Estimates for ideal, clean interfaces

## P6422 TaSi2(0001)/Fm-3m CaO(100) junction
surrogate r²SCAN+rVV10 results
remark: this method failed a lab check: work of separation
interfacial work of separation: 1.17 J/m2

## C2/m Pt3Si(10-1) on P-4m2 Ga2AsP(112) [zincblende (110)]
surrogate r²SCAN+rVV10 results
remark: this method failed a lab check: work of separation
interfacial work of separation: 1.93 J/m2

## Pm-3m VIr3(111) on P63/mcm Ta5N6(0001)
surrogate r²SCAN+rVV10 results
interfacial work of separation: 3.64 J/m2

## R-3c Zr3O(0001)/Pm-3m TmIn3(111) junction
surrogate r²SCAN+rVV10 results
interfacial work of separation: 3.02 J/m2

## Pnma Cr3C2(001)/Pnma PtSi(101) junction
surrogate r²SCAN+rVV10 results
interfacial work of separation: 3.62 J/m2

## C2/m NbTe2(20-1) on Pm-3m TbMg(111)
surrogate r²SCAN+rVV10 results
interfacial work of separation: 2 J/m2

## Pnma La2TiO5(001) on R3m BaTiO3(11-20)
surrogate r²SCAN+rVV10 results
interfacial work of separation: 1.61 J/m2

## P-6m2 WC(10-11) on Fm-3m ZrB12(100)
surrogate r²SCAN+rVV10 results
interfacial work of separation: 4.59 J/m2

## Fm-3m Pt(100)/P63mc InN(11-20) junction
surrogate r²SCAN+rVV10 results
remark: this method failed a lab check: work of separation
interfacial work of separation: 2.69 J/m2

## Fddd TiSi2(010)/Pm-3m Ti3AlN(110) junction
surrogate r²SCAN+rVV10 results
interfacial work of separation: 4.22 J/m2

## Fm-3m HfN(100)/C2/c Ba2ZnO3(001) junction
surrogate r²SCAN+rVV10 results
remark: this method failed a lab check: work of separation
interfacial work of separation: 1.62 J/m2

## R-3m LiPb(11-20)/P63/m Nb3S4(10-10) junction
surrogate r²SCAN+rVV10 results
interfacial work of separation: 1.32 J/m2

## C2/c Ta6S(10-1)/P4/mmm CoPt(100) junction
surrogate r²SCAN+rVV10 results
interfacial work of separation: 4.56 J/m2

## C2/m Ta2Te3(20-1) on Pm-3m NdZn(100)
surrogate r²SCAN+rVV10 results
interfacial work of separation: 1.54 J/m2

## Ce(111) on Al-ended V2AlC(0001) (211 MAX structure)
surrogate r²SCAN+rVV10 results
remark: this method has passed no lab check, and failed one on pairs that react
interfacial work of separation: 2.63 J/m2

## Fd-3m LaMg2(100) on Fd-3m ZrW2(100)
surrogate r²SCAN+rVV10 results
interfacial work of separation: 3.09 J/m2

## F-43m ZnS(110) on I-42d CuAlS2(101)
surrogate r²SCAN+rVV10 results
interfacial work of separation: 0.45 J/m2

## I4/mmm TiGa3(112)/R-3m PdCoO2(01-15) junction
surrogate r²SCAN+rVV10 results
interfacial work of separation: 3.09 J/m2

## I4/mmm Gd2BiO2(001) on Pnma NaMgF3(010)
surrogate r²SCAN+rVV10 results
remark: this method failed a lab check: work of separation
interfacial work of separation: 1.3 J/m2

## P4/mbm Hf3Si2(111)/P4bm Ba2TiSi2O8(110) junction
surrogate r²SCAN+rVV10 results
remark: this method failed a lab check: work of separation
interfacial work of separation: 1.85 J/m2

## Fm-3m Rh(111)/Fm-3m CsH(100) junction
surrogate r²SCAN+rVV10 results
remark: this method failed a lab check: work of separation
interfacial work of separation: 1.5 J/m2

## Pm-3n Mo3Si(110) on Pm-3m ZrRh3(111)
surrogate r²SCAN+rVV10 results
interfacial work of separation: 4.56 J/m2

## I4/mcm Mo5Si3(110) on Pm-3m LaPd3(110)
surrogate r²SCAN+rVV10 results
interfacial work of separation: 3.44 J/m2

## P43212 Cu2S(101)/Fm-3m LiBr(100) junction
surrogate r²SCAN+rVV10 results
interfacial work of separation: 0.34 J/m2

## R-3m SnSb2Te4(0001)/C2/c BiVO4(010) junction
surrogate r²SCAN+rVV10 results
interfacial work of separation: 0.31 J/m2

## I4/mmm Pt2Si(100)/I4/mcm Cr5B3(001) junction
surrogate r²SCAN+rVV10 results
interfacial work of separation: 4.63 J/m2

## P63/mmc Re(10-11)/P63/mmc WSe2(0001) junction
surrogate r²SCAN+rVV10 results
remark: this method failed a lab check: work of separation
interfacial work of separation: 1.2 J/m2

## P4132 Nb3Al2C(100)/Fm-3m Cs2PtCl6(100) junction
surrogate r²SCAN+rVV10 results
remark: this method failed a lab check: work of separation
interfacial work of separation: 0.73 J/m2

## Pm-3n Nb3Ge(100)/Fm-3m Ni(111) junction
surrogate r²SCAN+rVV10 results
interfacial work of separation: 3.93 J/m2

## P42/mnm TiO2(100)/F-43m BAs(110) junction
surrogate r²SCAN+rVV10 results
interfacial work of separation: 0.55 J/m2

## Cmcm HfGe2(010) on Pnnm PtO2(100)
surrogate r²SCAN+rVV10 results
remark: this method failed a lab check: work of separation
interfacial work of separation: 4.83 J/m2

## Fm-3m NaBr(110)/P4/nmm LaOCl(001) junction
surrogate r²SCAN+rVV10 results
interfacial work of separation: 0.32 J/m2